Estimates for ideal, clean interfaces

[ML-estimated r2SCAN+rVV10] NaMgF3(010) deposited on SmSI(0001): work of interfacial separation = 0.24 J m-2
[ML-estimated r2SCAN+rVV10] C2/m Ni3Sn4(001) on Fm-3m Al(100): work of interfacial separation = 2.26 J m-2